# Predictions of a model fitted to DFT

compound	method	remark	conduction band offset ΔEc (positive if lower in the first layer) [eV]
In0.875Ga0.125As0.4375P0.5625–In0.3125Al0.6875As0.75P0.25 heterointerface, pseudomorphic on GaAs(001)	ML-HSE06 + spin-orbit coupling	this method failed a lab check	0.54